| compound | functional | remark | work of separation [J/m²] |
|---|---|---|---|
| Mo$_{6}$AgTe$_{6}$ (2L) | ML-r²SCAN+rVV10 | this method failed a lab check | 0.348 |